{"formula": "CaB4Se7", "sg": "Pmn21", "case": "B migration by the interstitial mechanism, charge: 1, path: the easiest", "xc": "ML-HSE06 on a learned potential's paths", "activation energy for migration [eV]": 0.67}
{"formula": "Li(110) on top of Sr-terminated SrHfO₃(010) (orthorhombic perovskite structure)", "xc": "ML-r²SCAN+rVV10 with HSE06 band edges", "n-type barrier height [eV]": 1.45}
{"formula": "Sr₆CrMoRuO₁₂", "sg": "No. 2", "xc": "ML-r²SCAN+U", "shear elastic modulus [GPa]": 72}
{"formula": "GdTbCl₆", "sg": "No. 5", "xc": "ML-DFT (r2SCAN)", "formation energy from the elements [eV atom⁻¹]": -2.61}
{"formula": "amorphous SiO₂-HfO₂-GeO₂ (molar ratio 50:31:19)", "xc": "ML-r²SCAN+rVV10", "remark": "a learned potential made the glass", "formation energy per atom (E_form) [eV atom⁻¹]": -2.91}
{"formula": "Tl₂In₄Co₃Pt₃O₁₈", "sg": "No. 14", "xc": "ML-r²SCAN+U and HSE06", "low-frequency dielectric constant": 14.2}
{"formula": "Sc2Ti2N3", "sg": "Pm", "xc": "ML-DFT (r2SCAN)", "formation energy from the elements [eV atom⁻¹]": -1.80}
{"formula": "Y3AsS2", "sg": "Immm", "case": "neutral Y vacancy, Y-rich", "xc": "ML-DFT (r2SCAN)", "formation energy E_f [eV]": 1.83}